Calculated results with some random noise added

Within approximate DFT-HSE06, a N-on-O substitution neighboring a Sc-on-Mg substitution in B1 MgO is found to have a (2+/+) defect level above the top of the valence band of 0.86 eV.
C on Si's site next to N on O's site in α-quartz SiO2 (P3221) was studied in approximate DFT-HSE06 (remark: C_Si–N_O(+2) has rearranged away from the named sites; the host may rearrange around C_Si–N_O(+1)), where its (2+/+) defect level above the top of the valence band equals 1.07 eV.
Within approximate DFT-HSE06, a F-on-N substitution neighboring a Ga vacancy in hexagonal GaN is found to have a (0/-) defect level above the top of the valence band of 1.89 eV.
Within approximate DFT-HSE06, a vacancy of O next to a vacancy of O in hexagonal La2O3 (P-3m1) (remark: v_O–v_O(+4) may not be converged) is found to have a (4+/3+) defect level above the top of the valence band of 3.35 eV.
A Zn-on-Al substitution neighboring a Zr-on-Al substitution in w-AlN was studied in approximate DFT-HSE06 (remark: at or just beyond a band edge in HSE06), where its (-/2-) defect level above the top of the valence band equals 6.17 eV.
Within approximate DFT-HSE06, Al on Zr's site next to a vacancy of O in HfZrO4 (Pc) (an ordered alloy) is found to have a (2+/+) defect level above the top of the valence band of 0.8 eV.
Within approximate DFT-HSE06, a Sr-on-Zr substitution neighboring an O vacancy in monoclinic ZrO2 (remark: the host may rearrange around Sr_Zr–v_O(+2)) is found to have a (2+/0) defect level above the top of the valence band of 1.34 eV.
Within approximate DFT-HSE06, a C-on-N substitution neighboring a Si-on-B substitution in h-BN is found to have a (+/0) defect level above the top of the valence band of 1.03 eV.
Within approximate DFT-HSE06, a Hf-on-Al substitution neighboring a Si-on-Al substitution in theta-Al2O3 is found to have a (0/-) defect level above the top of the valence band of 5.86 eV.
A Mg-on-Cu substitution neighboring a N-on-O substitution in cuprite Cu2O was studied in approximate DFT-HSE06 (remark: Mg_Cu–N_O(+1) has rearranged away from the named sites; Mg_Cu–N_O(0) has rearranged away from the named sites), where its (+/0) defect level above the top of the valence band equals 0.02 eV.
A Zr-on-Y substitution neighboring a Zr-on-Y substitution in C-type Y2O3 was studied in approximate DFT-HSE06, where its (0/-) defect level above the top of the valence band equals 5.38 eV.
Within approximate DFT-HSE06, S on O's site next to a vacancy of O in monoclinic HfO2 (P21/c) (remark: a level of S_O–v_O may be missing) is found to have a (0/2-) defect level above the top of the valence band of 5.22 eV.
Within approximate DFT-HSE06, a F interstitial neighboring a F interstitial in 4H-SiC is found to have a (0/2-) defect level above the top of the valence band of 2.21 eV.
Within approximate DFT-HSE06, substitutional As neighboring substitutional P in diamond (C) (remark: As_C–P_C(-1) has rearranged away from the named sites; the host may rearrange around As_C–P_C(-1); As_C–P_C(-2) has rearranged away from the named sites; the host may rearrange around As_C–P_C(-2)) is found to have a (-/2-) defect level above the top of the valence band of 5.42 eV.
C on N's site next to a vacancy of O in Si2N2O (Cmc21) was studied in approximate DFT-HSE06, where its (2+/+) defect level above the top of the valence band equals 0.39 eV.
A Ga-on-In substitution neighboring an In vacancy in bixbyite In2O3 (Ia-3) was studied in approximate DFT-HSE06 (remark: Ga_In–v_In(+2) can rearrange into a lower defect; the host may rearrange around Ga_In–v_In(+2); the host may rearrange around Ga_In–v_In(+1)), where its (2+/+) defect level above the top of the valence band equals 0.41 eV.